At the ML-DFT (r2SCAN) level, KSbB2O6 (Cmc21, No. 36) shows an enthalpy of formation of -2.18 eV per atom.
According to ML-DFT (r2SCAN), AgCuF4 (P21/c) (at 300 K) has a κ_L (isotopically pure) of 2.43 W m⁻¹ K⁻¹.
At the ML-r2SCAN+rVV10 level, B15H11ClO2S (P-1) shows an enthalpy of formation of -0.33 eV per atom.
According to an ML model of a learned potential, amorphous Si0.9Ti0.1O1.66N0.226 has a ρ_mass of 2.37 g/cm³.
According to ML-DFT (r2SCAN), Mg and Pt on each other's sites in PtMg8 (I4/mmm, No. 139) (charge: 0) has a formation energy of a pair of neighbouring anti-site defects of 1.04 eV.
According to ML-r2SCAN with HSE06 band edges, CuSe2 on ZnS(001) (remark: this method failed a lab check) has a Schottky barrier height for electrons of 2.12 eV.
At the ML-DFT (r2SCAN) level, Ca2Ag2GeIn (P-6m2, No. 187) shows an enthalpy of formation of -0.45 eV per atom.
According to ML-DFT (r2SCAN), the (5 1 1) surface of RhZn14Zr7Mg7 (Cmmm, No. 65) has an E_vac − E_F of 3.93 eV.
According to ML-r2SCAN+rVV10, the AuIn2(111)/1L-GaS junction has an unrelaxed work of separation W_sep of 0.28 J/m².
According to ML-DFT (r2SCAN), ScGa2/In2AsP(001) has an energy per unit interface area of 0.11 J/m².
According to ML-r2SCAN+rVV10, BTe6Cl3 (R-3c) has an estimated energy band gap of 1.28 eV.
At the ML-DFT (r2SCAN) level, PdCoY3 (P21/m, No. 11) shows a shear elastic modulus of 20.6 GPa.